YAuSe2 (201) (C2/m) was studied in ML-r2SCAN, where its estimated surface band gap equals 1.4 eV.
BaAcSc2IO5 (C2/m) (at T = 300 K) was studied in ML-r2SCAN, where its LTC along the c-axis equals 2.0 W m⁻¹ K⁻¹.
Within ML-r2SCAN+rVV10, Pt3Sn(111) on Mg-ended KMgF3(001) (cubic perovskite structure) (remark: this method failed a lab check) is found to have a W_adh (upper limit 2 × metal surface energy) of 0.5 J/m^2.
Within ML-r2SCAN, Ta4Ti30C6N15 (C2/m) is found to have a reflectance at a wavelength of 550 nm of 51 %.